formula & symmetry & functional & E_vac − E_F [eV] \\
\hline
(201)-oriented SeZr5N5 surface & C2/m & ML-DFT (r2SCAN) & 2.7 \\